1. Ni₂MnAl (space group Immm): ML-r2SCAN Im ε_inter at ħω = 0.75 eV 14.7
2. Zr2CoBi3 (space group R-3m): ML-r2SCAN Im ε_inter at ħω = 0.75 eV 34.1